1. Pd2InSi (P2/m, no. 10): ML-r2SCAN ΔEf with SOC -0.50 eV/atom
2. V4Cu5Sb5 (C2/m): ML-r2SCAN ΔEf with SOC -0.10 eV/atom
3. Na5InTe4 (P2_1/m, no. 11): ML-r2SCAN ΔEf with SOC -0.95 eV/atom
4. Zr5Ti2Cu2Sb6Se2 (P-4m2): ML-r2SCAN ΔEf with SOC -0.79 eV/atom
5. La3IrGa3Ni2 (P-62m, no. 189): ML-r2SCAN ΔEf with SOC -0.61 eV/atom
6. GaTiBaO6 (P4_2nm, no. 102): ML-r²SCAN+U ΔEf with SOC -2.30 eV/atom
7. CaHf6Nb3Al5 (P4/mmm, no. 123): ML-r2SCAN ΔEf with SOC -0.27 eV/atom
8. CrMo2As2Se4 (Pc): ML-r²SCAN+rVV10 ΔEf with SOC -0.53 eV/atom
9. Re3CoOs (Ama2, no. 40): ML-r2SCAN ΔEf with SOC 0.05 eV/atom
10. Cs2SiTeSe2 (C2/m, no. 12): ML-r²SCAN+rVV10 ΔEf with SOC -1.07 eV/atom
11. ordered Sr6Mg1.75Zn0.25Sb2Te5 (P-3m1, no. 164): ML-r²SCAN+rVV10 ΔEf with SOC -1.60 eV/atom
12. AlCuAgH2F4 (P2_1/c, no. 14): ML-r2SCAN ΔEf with SOC -1.87 eV/atom
13. PdRhF6 (C2, no. 5): ML-r2SCAN ΔEf with SOC -1.59 eV/atom
14. Cr2SeSBr2 (Fmm2, no. 42): ML-r²SCAN+rVV10 ΔEf with SOC -0.98 eV/atom
15. U3Ta2Se5 (P3m1, no. 156): ML-r2SCAN ΔEf with SOC -1.09 eV/atom
16. In2UMoO8 (Cmmm): ML-r²SCAN+U ΔEf with SOC -2.43 eV/atom
17. Zr6Mn2TlP3Se3 (P-3, no. 147): ML-r2SCAN ΔEf with SOC -1.22 eV/atom
18. La4SnTa (I4/mmm, no. 139): ML-r2SCAN ΔEf with SOC -0.19 eV/atom
19. NiMgSe (Cm, no. 8): ML-r²SCAN+rVV10 ΔEf with SOC -0.60 eV/atom
20. SrPdSn2 (I4/mmm, no. 139): ML-r2SCAN ΔEf with SOC -0.61 eV/atom
21. BaAgAuSr2 (Imm2): ML-r2SCAN ΔEf with SOC -0.44 eV/atom
22. Pd2Pt5S3 (Cmc2_1, no. 36): ML-r2SCAN ΔEf with SOC -0.22 eV/atom
23. Sr2CdIn2Cu2O8 (Ccc2, no. 37): ML-r²SCAN+rVV10 ΔEf with SOC -1.81 eV/atom
24. Mn2Bi2Se6I2Br (P-6m2, no. 187): ML-r²SCAN+rVV10 ΔEf with SOC -0.52 eV/atom